Surrogate-model predictions

At the surrogate HSE06 level, the complex formed by Sn replacing Cd and a missing Te atom (Sn$_\text{Cd}$–v$_\text{Te}$) in cadmium telluride (CdTe) (remark: shallow levels aren't counted) shows a transition level ε(0/+2) measured from the VBM of 1.01 eV. According to surrogate HSE06, the complex formed by Sn replacing Al and Ta replacing Al (Sn$_\text{Al}$–Ta$_\text{Al}$) in corundum (Al$_{2}$O$_{3}$) (remark: shallow levels aren't counted) has a transition level ε(-3/-2) measured from the VBM of 7.7 eV.